# A fitted model's guesses for materials that may not exist (not calculations)

## HfNi2Si2 on Si(111), with segregated Sb
ML-r²SCAN with HSE06 band edges results
remark: this method failed a lab check
n-SBH: 0.33 eV